{"formula": "ordered CdTe0.25Se0.75", "sg": "#215", "case": "indium substituting for cadmium (In_Cd)", "xc": "ML-r2SCAN+rVV10 with HSE06 band edges", "remark": "further charges may be stable", "trap depth E_c − E_t (+1/0) [eV]": 0.01}
{"formula": "Zr4TaCo", "sg": "#15", "xc": "ML-r²SCAN", "reflectivity at the bottom of the spectral dip [%]": 53.3}
{"formula": "Ga3Co2Sn2", "sg": "#166", "xc": "ML-r²SCAN", "CIELAB lightness": 78.2}
{"formula": "Al2Se3", "sg": "#14", "case": "(010) surface", "xc": "ML-r2SCAN+rVV10", "predicted electronic band gap of the surface [eV]": 2.79}
{"formula": "Sr3La5Zn2FeAu", "sg": "Cm", "xc": "ML-r²SCAN", "largest local spin moment inside an integration sphere [Bohr magnetons]": 2.38}
{"formula": "Ba4MgMnSnO10", "sg": "#15", "case": "300 K", "xc": "ML-r2SCAN+U", "90% thermal conductivity accumulation frequency [cm^-1]": 173}
{"formula": "Li2Pd3O4", "sg": "#71", "xc": "ML-r²SCAN", "refractive index n": 2.79}
{"formula": "LaTi2AlCO5", "sg": "#1", "xc": "ML-r²SCAN", "binding energy of the electron polaron [meV]": 221}
{"formula": "Ca4Ti3O10", "sg": "#42", "case": "300 K", "xc": "ML-r²SCAN", "lattice component of thermal diffusivity [mm²/s]": 0.97}
{"formula": "HfNb2C3", "sg": "#71", "xc": "ML-r²SCAN", "minimum unscreened ħω_p over polarizations [eV]": 5.60}
{"formula": "Ti3Au on SiGe(001)", "xc": "ML-r2SCAN with HSE06 band edges", "remark": "this method failed a lab check", "hole barrier height [eV]": 0.54}
{"formula": "Be(0001) on a LiF(001) substrate", "xc": "ML-r2SCAN+rVV10", "remark": "this method failed a lab check", "W_ad (capped at 2γ_metal) [J/m^2]": 0.245}